According to ML-r2SCAN+rVV10 with HSE06 band edges, monolayer α-In2Se3 (tetrahedral In down) on Fe(100) (remark: this method failed a lab check) has a φBn of 0.38 eV. According to ML-r2SCAN+rVV10, a film of Nb(110) on MgWO4(010) (remark: this method failed a lab check) has a work of separation of 1.48 J m-2.